# Machine-learning estimates for possibly hypothetical materials (not calculations)

When a ScNiSi/4H-SiC(000-1) stack is calculated with ML-r2SCAN, the interfacial energy σ is 1.69 J/m^2.